ErH2 contact on GaSb(110) | ML-r2SCAN | specific interfacial energy: 0.4 J/m²
YScO4H2 (R-3m) | ML-r2SCAN | effective mass (holes): 1.7 m₀
Li3ScMo2Ir6 (Immm) | ML-r²SCAN+rVV10 | incompressibility: 220 GPa
ordered SrSe0.25S0.75 (Pm-3m) | ML-r²SCAN+rVV10 | effective mass (holes): 0.8 m₀